Estimates for ideal, clean interfaces

Si-terminated X1 oxyorthosilicate-structured lanthanum oxyorthosilicate (010) with a Pt<sub>3</sub>Sn(111) overlayer by surrogate r2SCAN+rVV10 (remark: this method failed a lab check: a work of adhesion's change between two substrates) -> work of separation 0.9 J/m²
Pnnm PtGe2(110) on I41/amd MoB(001) by surrogate r2SCAN+rVV10 -> work of separation 2.2 J/m²